Properties predicted by machine learning for materials that may not exist (not first-principles results)

[ML-r²SCAN] amorphous In57Zn36Mg7 oxide (remark: a learned potential made the glass): static dielectric constant = 14.6
[ML-r²SCAN] melt-quenched amorphous niobium yttrium oxynitride (Y/(Nb+Y) = 0.42, N/(N+O) = 0.39) (remark: a learned potential made the glass): static dielectric constant = 25.8
[ML-r²SCAN] amorphous Hf64La24Sr12 oxynitride with 30% N (remark: a learned potential made the glass): static dielectric constant = 21.4
[ML-r²SCAN] amorphous Si54B30Y16 oxide (remark: a learned potential made the glass): static dielectric constant = 5.65
[ML-r²SCAN] melt-quenched amorphous silicon boron titanium oxynitride (B/(Si+B+Ti) = 0.27, Ti/(Si+B+Ti) = 0.18, N/(N+O) = 0.2) (remark: a learned potential made the glass): static dielectric constant = 6.16
[ML-r²SCAN] amorphous Si50P31Pd19 oxide (remark: a learned potential made the glass): static dielectric constant = 5.69
[ML-r²SCAN] melt-quenched amorphous In₀.₇₄Si₀.₁₂Sn₀.₀₉Zr₀.₀₅O₁.₆₃ (remark: a learned potential made the glass): static dielectric constant = 15.0
[ML-r²SCAN] melt-quenched amorphous Si₀.₅₂Ag₀.₄₈ (remark: a learned potential made the glass): static dielectric constant = 18.4
[ML-r²SCAN] melt-quenched amorphous C₀.₆₅W₀.₃₅ (mass density 2.686 g cm⁻³) (remark: a learned potential made the glass): static dielectric constant = 15.8
[ML-r²SCAN] melt-quenched amorphous Al₀.₇₃Hf₀.₂₇O₁.₆₄ (remark: a learned potential made the glass): static dielectric constant = 11.4
[ML-r²SCAN] melt-quenched amorphous Se₀.₄₄As₀.₃₃S₀.₂₃ (remark: a learned potential made the glass): static dielectric constant = 9.6
[ML-r²SCAN] melt-quenched amorphous Si₀.₆₂Ca₀.₂₉Al₀.₀₉O₁.₆₇ (remark: a learned potential made the glass): static dielectric constant = 6.81